Estimates for ideal, clean interfaces

Formula  Theory  Remark  W_sep [J/m2]
MgAu (111)/PrHg (100)  surrogate r²SCAN+rVV10  -  2.4
Si (111)/hexagonal GaN (0001)B  surrogate r²SCAN+rVV10  -  2.78
Ni(001) on CaMoO4(112) (scheelite structure)  surrogate r²SCAN+rVV10  this method failed a lab check: a work of adhesion's change between two substrates  1.18
NaYS2 (10-14)/Sr2Ta2O7 (010)  surrogate r²SCAN+rVV10  -  0.87
I4/mmm In(101) on Pm-3m ScPd3(100)  surrogate r²SCAN+rVV10  -  2.97
R-3m B6P(10-11) on Fm-3m PbS(110)  surrogate r²SCAN+rVV10  -  1.73
Ti2AlC (0001)/Ba4Ta2O9 (10-10)  surrogate r²SCAN+rVV10  this method failed a lab check: work of separation  0.93
MnPd (110)/CoGa (110)  surrogate r²SCAN+rVV10  -  3.33